Mo3Si–6H-SiC(0001) interface
functional: ML-r2SCAN with HSE06 band edges
remark: this method failed a lab check
n-SBH: 0.94 eV

ZrGa–InP(100) interface
functional: ML-r2SCAN with HSE06 band edges
remark: this method failed a lab check
n-SBH: 0.30 eV